Task: estimate the ML-r2SCAN+rVV10 result for amorphous S11Ga89 (remark: a learned potential made the glass).
Answer: Young modulus 72 GPa